ErOF (erbium oxyfluoride) (P4/nmm), neutral vacant oxygen site, O-rich growth conditions; ML-r2SCAN meta-GGA; unrelaxed formation energy 7 eV
MgPdF6 (P-1), neutral Pd vacancy, Pd-rich; ML-r2SCAN meta-GGA; unrelaxed formation energy 13 eV
Y$_2$Pd$_6$Si (Cmm2), neutral vacant palladium site, Pd-rich growth conditions; ML-r2SCAN meta-GGA; unrelaxed formation energy 1.6 eV
Cu$_2$HgSiO$_4$ (I$\bar{4}$2m), neutral vacant copper site, Cu-rich growth conditions; ML-r²SCAN+rVV10; unrelaxed formation energy 0.7 eV
MgWN$_2$ (P6$_3$/mmc), neutral vacant magnesium site, Mg-rich growth conditions; ML-r2SCAN meta-GGA; unrelaxed formation energy 2.9 eV
Hf$_4$NiP (P4/mcc), neutral vacant phosphorus site, P-rich growth conditions; ML-r2SCAN meta-GGA; unrelaxed formation energy 3.7 eV
ZnCeN$_2$ (P3m1), neutral vacant zinc site, Zn-rich growth conditions; ML-r2SCAN meta-GGA; unrelaxed formation energy 4.3 eV
TlGa$_3$F$_{10}$ (Pmma), neutral vacant thallium site, Tl-rich growth conditions; ML-r2SCAN meta-GGA; unrelaxed formation energy 4.4 eV
Ti$_6$AuAl$_3$ (P2$_1$/m), neutral vacant titanium site, Ti-rich growth conditions; ML-r2SCAN meta-GGA; unrelaxed formation energy 2.1 eV
MgTe (P63mc), neutral Mg vacancy, Mg-rich; ML-r²SCAN+rVV10; unrelaxed formation energy 4.6 eV
MnCr$_2$AlC$_2$ (P6$_3$/mmc), neutral vacant carbon site, C-rich growth conditions; ML-r2SCAN meta-GGA; unrelaxed formation energy 1.0 eV
cooperite (platinum monosulfide), neutral vacant platinum site, Pt-rich growth conditions; ML-r2SCAN meta-GGA; unrelaxed formation energy 2.5 eV
Zn2SnS4 (P4322), neutral S vacancy, S-rich; ML-r2SCAN meta-GGA; unrelaxed formation energy 3.2 eV
Ra$_6$CaZr(BO$_3$)$_6$ (R$\bar{3}$), neutral vacant boron site, B-rich growth conditions; ML-r2SCAN meta-GGA; unrelaxed formation energy 11 eV
Ca$_3$RuO$_5$ (Cc), neutral vacant calcium site, Ca-rich growth conditions; ML-r2SCAN meta-GGA; unrelaxed formation energy 7 eV
TiTa$_2$O$_7$ (Ima2), neutral vacant titanium site, Ti-rich growth conditions; ML-r2SCAN meta-GGA; unrelaxed formation energy 18 eV
SrTc$_2$P$_4$ (Fddd), neutral vacant strontium site, Sr-rich growth conditions; ML-r2SCAN meta-GGA; unrelaxed formation energy 3.9 eV
PmMn2Ge2 (I4/mmm), neutral Pm vacancy, Pm-rich; ML-r2SCAN meta-GGA; unrelaxed formation energy 4.1 eV
Ba$_2$CuO$_4$ (I4/mmm), neutral vacant oxygen site, O-rich growth conditions; ML-r²SCAN+U; unrelaxed formation energy 1.2 eV
NiSc2O5 (C2/c), neutral Sc vacancy, Sc-rich; ML-r2SCAN meta-GGA; unrelaxed formation energy 15 eV
La3Ni2Pd2Ge4 (Immm), neutral Ni vacancy, Ni-rich; ML-r2SCAN meta-GGA; unrelaxed formation energy 1.1 eV
NiRhSi$_2$ (P$\bar{3}$m1), neutral vacant rhodium site, Rh-rich growth conditions; ML-r2SCAN meta-GGA; unrelaxed formation energy 3.1 eV
BaMn2As2 (I4/mmm), neutral Mn vacancy, Mn-rich; ML-r2SCAN meta-GGA; unrelaxed formation energy 2.0 eV
IrO$_2$ (iridium dioxide) (P2$_1$2$_1$2$_1$), neutral vacant oxygen site, O-rich growth conditions; ML-r2SCAN meta-GGA; unrelaxed formation energy 3.9 eV